{"compound": "tetragonal Ni2ScSb2", "space_group": "I4/mmm", "system": "neutral vacancy on the Sb sublattice (VSb), Sb-rich", "method": "ML-r2SCAN", "ΔE_f [eV]": 1.28}
{"compound": "InP", "space_group": "F-43m", "system": "neutral In vacancy, In-rich", "method": "ML-r2SCAN+rVV10", "ΔE_f [eV]": 4.62}
{"compound": "tetragonal TaAs", "space_group": "I41md", "system": "neutral vacancy on the As sublattice (VAs), As-rich", "method": "ML-r2SCAN", "ΔE_f [eV]": 4.49}
{"compound": "monoclinic Tl2AsSe2", "space_group": "C2/m", "system": "neutral vacancy on the Se sublattice (VSe), Se-rich", "method": "ML-r2SCAN+rVV10", "ΔE_f [eV]": 1.08}
{"compound": "triclinic Ag2LaTeO6", "space_group": "P-1", "system": "neutral vacancy on the O sublattice (VO), O-rich", "method": "ML-r2SCAN", "ΔE_f [eV]": 1.48}
{"compound": "orthorhombic PaSbO5", "space_group": "Cmce", "system": "neutral vacancy on the O sublattice (VO), O-rich", "method": "ML-r2SCAN", "ΔE_f [eV]": 3.17}
{"compound": "tetragonal MgErLa", "space_group": "I4/mmm", "system": "neutral vacancy on the La sublattice (VLa), La-rich", "method": "ML-r2SCAN", "ΔE_f [eV]": 1.91}
{"compound": "GdBiTe3", "space_group": "P21/m", "system": "neutral Te vacancy, Te-rich", "method": "ML-r2SCANh", "ΔE_f [eV]": 1.98}
{"compound": "monoclinic Ga5Cu2Hf4", "space_group": "P2/m", "system": "neutral vacancy on the Ga sublattice (VGa), Ga-rich", "method": "ML-r2SCAN", "ΔE_f [eV]": 1.91}
{"compound": "orthorhombic SnPt2Ge", "space_group": "Pmmn", "system": "neutral vacancy on the Pt sublattice (VPt), Pt-rich", "method": "ML-r2SCAN+rVV10", "ΔE_f [eV]": 1.31}
{"compound": "monoclinic Ca7LaTe4Ru4O24", "space_group": "C2/m", "system": "neutral vacancy on the O sublattice (VO), O-rich", "method": "ML-r2SCAN", "ΔE_f [eV]": 3.06}
{"compound": "monoclinic BiCuHf2", "space_group": "P21/m", "system": "neutral vacancy on the Hf sublattice (VHf), Hf-rich", "method": "ML-r2SCAN+rVV10", "ΔE_f [eV]": 1.95}
{"compound": "trigonal Ta2RaO6", "space_group": "P-31m", "system": "neutral vacancy on the Ra sublattice (VRa), Ra-rich", "method": "ML-r2SCAN", "ΔE_f [eV]": 11.47}
{"compound": "triclinic MnGaP2O8", "space_group": "P-1", "system": "neutral vacancy on the O sublattice (VO), O-rich", "method": "ML-r2SCAN+U", "ΔE_f [eV]": 2.91}
{"compound": "Li2SiO3", "space_group": "Cmc21", "system": "neutral O vacancy, O-rich", "method": "ML-HSE06", "ΔE_f [eV]": 5.94}
{"compound": "Tl2B2Se7", "space_group": "C2/c", "system": "neutral Tl vacancy, Tl-rich", "method": "ML-r2SCAN+rVV10", "ΔE_f [eV]": 1.42}
{"compound": "monoclinic Ba3HN", "space_group": "C2/m", "system": "neutral vacancy on the N sublattice (VN), N-rich", "method": "ML-r2SCAN", "ΔE_f [eV]": 1.62}
{"compound": "Hf5Ta3Mo4C12", "space_group": "C2/m", "system": "neutral C vacancy, C-rich", "method": "ML-r2SCAN", "ΔE_f [eV]": 0.13}
{"compound": "Ba3Zr3InBi2O13", "space_group": "P1", "system": "neutral O vacancy, O-rich", "method": "ML-r2SCAN", "ΔE_f [eV]": 3.67}
{"compound": "hexagonal Bi35GaIn36O", "space_group": "P63/m", "system": "neutral vacancy on the O sublattice (VO), O-rich", "method": "ML-r2SCAN", "ΔE_f [eV]": 2.68}
{"compound": "monoclinic Mg6BiYO9", "space_group": "P21/m", "system": "neutral vacancy on the O sublattice (VO), O-rich", "method": "ML-r2SCAN+U", "ΔE_f [eV]": 4.73}
{"compound": "NaMgBr2Cl", "space_group": "Cmc21", "system": "neutral Cl vacancy, Cl-rich", "method": "ML-r2SCAN+rVV10", "ΔE_f [eV]": 4.69}
{"compound": "orthorhombic GaBiSe3", "space_group": "Ama2", "system": "neutral vacancy on the Se sublattice (VSe), Se-rich", "method": "ML-r2SCAN+rVV10", "ΔE_f [eV]": 2.03}
{"compound": "CaAg2O4", "space_group": "Pbcm", "system": "neutral O vacancy, O-rich", "method": "ML-r2SCAN", "ΔE_f [eV]": 1.22}